# Output of a DFT surrogate (not first-principles results)

At the ML-r²SCAN level, Sr$_{2}$Ca$_{2}$O(BO$_{3}$)$_{2}$ (R-3m) shows a high-frequency dielectric constant of 2.99.

According to ML-r²SCAN, Cu$_{2}$FeB$_{2}$ (P4mm) has an ω$_{p}$ of 3.55 eV.

At the ML-r²SCAN+rVV10 level, BeAl$_{2}$Sn$_{2}$N$_{4}$ (Pmn2$_{1}$) shows an incompressibility of 110 GPa.

At the ML-r²SCAN level, amorphous Ni44Sn35P21 oxide (remark: a learned potential made the glass) shows a zero-frequency dielectric constant of 11.0.

At the ML-r²SCAN level, Bi$_{3}$Zn in contact with a-ZrO$_{2}$ (remark: a learned potential made the glass) shows an unrelaxed work of separation of 0.32 J/m^2.

According to ML-r²SCAN with HSE06 band edges, substitutional Ti on the Cu site in CuBSe$_{2}$ (Pna2$_{1}$) (in the growth that favours it most) (remark: further charges may be stable) has a formation energy with the Fermi level at midgap of 3.61 eV.

At the ML-r²SCAN+rVV10 with HSE06 band edges level, I4/mmm Ca4As2O(101) on Pnma Sr2Si(100) shows a hole barrier from the film into the substrate of -0.71 eV.

At the ML-r²SCAN level, La3Ag4Ga4 (Immm) shows an estimated band gap E$_{g}$ of 0.00 eV.

According to ML-r²SCAN+rVV10, the (1-12) surface of Y6Mg3O2N2Se6F2 (P-1) has an ionization energy of 5.07 eV.

According to ML-r²SCAN, NaLi3Cr3SO14 (P2) has an estimated band gap E$_{g}$ of 2.63 eV.

At the ML-PBEsol level, the (10-11) face of Zr$_{5}$Ge$_{3}$O (P6$_{3}$/mcm) shows an E$_{surf}$ of 1.92 J/m^2.

At the ML-r²SCAN level, SrGeP$_{2}$ (I-42d) (remark: without LO-TO splitting) shows a highest phonon wavenumber at q = 0 (without LO–TO splitting) of 381 cm^-1.

At the ML-r²SCAN+rVV10 with HSE06 band edges level, P42/mnm NiF2(101) on R-3 CaPtF6(01-12) shows a hole barrier from the film into the substrate of 0.50 eV.

At the ML-HSE06 level, Mn on In's site in CdInPSe (R3m) (remark: further charges may be stable) shows an acceptor ionization energy (0/−1) of 0.36 eV.

At the ML-r²SCAN level, HfPtAg (P4/nmm) shows an estimated band gap E$_{g}$ of 0.00 eV.

According to ML-r²SCAN+rVV10, the CaO$_{2}$(001) (I4/mmm)/BaSe$_{3}$(001) (P-42$_{1}$m) interface (remark: this method failed a lab check) has a work of separation W$_{sep}$ of 0.27 J/m^2.

At the ML-r²SCAN+U level, CaCu$_{3}$Mn$_{3}$RuO$_{12}$ (R-3) shows an estimated band gap E$_{g}$ of 0.00 eV.

At the ML-r²SCAN level, Mg$_{3}$HfP$_{4}$ (C2/m) shows a shear modulus of elasticity of 48.5 GPa.

According to ML-r²SCAN, a-Co$_{0.73}$B$_{0.14}$Pb$_{0.13}$ (remark: a learned potential made the glass) has a mass density of 9.16 g cm⁻³.

At the ML-r²SCAN level, CaSrZr$_{2}$O$_{6}$ (P2$_{1}$/c) shows an effective mass (holes) of 4.1 mₑ.

At the ML-r²SCAN+rVV10 with HSE06 band edges level, ZrO$_{2}$(001) (P4$_{2}$/nmc) on a BaMg$_{2}$P$_{2}$(0001) (P-3m1) substrate shows a hole barrier from the film into the substrate of -3.88 eV.

According to ML-r²SCAN, TiW in contact with a-SiO$_{2}$ (remark: a learned potential made the glass) has an unrelaxed work of separation of 3.02 J/m^2.

At the ML-r²SCAN+rVV10 level, NaMgBO$_{3}$ (P2$_{1}$) shows an estimated band gap E$_{g}$ of 4.55 eV.

At the ML-r²SCAN+rVV10 level, the (210) face of HgZn$_{3}$Te$_{4}$ (P-43m) (from the bulk band edges) shows an ionization energy of 5.31 eV.

At the ML-r²SCAN+rVV10 level, BaSn$_{2}$Te$_{3}$ (P2$_{1}$/m) shows an effective mass (holes) of 0.50 mₑ.

At the ML-HSE06 + SOC level, In0.3125Ga0.6875As0.625P0.375/AlAs0.375P0.625 on GaAs(001) (remark: this method failed a lab check) shows an electron barrier from the first layer into the second layer of -0.10 eV.

At the ML-r²SCAN with HSE06 band edges level, substitutional Si on the Al site in InAl$_{3}$N$_{4}$ (Cm) (remark: further charges may be stable) shows a (+1/0) CTL above the VBM of 3.44 eV.

According to ML-r²SCAN, Na$_{6}$CoPt$_{2}$Se$_{2}$S$_{4}$ (C2) has a conduction-band effective mass of 2.22 mₑ.

At the ML-r²SCAN level, HfGeN2 (P4/mmm) shows an intrinsic resistivity at 300 K of 27.9 μΩ-cm.

According to ML-r²SCAN, the (101) surface of YbMo2Ge2 (I4/mmm) has an E$_{surf}$ of 1.86 J/m^2.

At the ML-r²SCAN with HSE06's shift level, amorphous Sb39As18Te43 (remark: a learned potential made the glass; this method failed a lab check) shows an estimated Tauc gap of 0.53 eV.

At the ML-r²SCAN level, Sc$_{2}$MgN (Cmcm) shows a shear modulus of elasticity of 51 GPa.